ML-r²SCAN+rVV10 predicts that tetragonal AuBa<sub>2</sub>Bi<sub>5</sub> (I4mm, tetragonal) has a rms Fermi velocity of 6.87 ×10⁵ m/s.
ML-DFT (r2SCAN) predicts that triclinic BaF<sub>2</sub>Lu<sub>2</sub>O<sub>7</sub>Si<sub>2</sub> (P-1, triclinic) has a vibrational free energy (200 K) of 62.2 meV/atom.
ML-r²SCAN+U predicts that rhombohedral BaCuF<sub>6</sub> (R-3m, rhombohedral) has a least unscreened plasma energy over polarisations of 1.05 eV.
ML-DFT (r2SCAN) gives Ba4Sr10TiTe4Au3 (P4mm) a sunlight absorbed by an opaque piece of 60.3 %.
ML-DFT (r2SCAN) predicts that orthorhombic IVZr (Pnma, orthorhombic) has a rms Fermi velocity of 1.90 ×10⁵ m/s.
ML-DFT (r2SCAN) gives Mn2LiB (Cmce) a reflectance (633 nm) of 51.2 %.
ML-DFT (r2SCAN) gives orthorhombic As<sub>5</sub>Nd<sub>3</sub>Pd<sub>6</sub> (Pmmn, orthorhombic) a volume of 19.1 Å³ per atom.
ML-DFT (r2SCAN) gives monoclinic Hf<sub>4</sub>S<sub>5</sub>Zn (C2/m, monoclinic) a colour CIELAB (L*) of 73.3.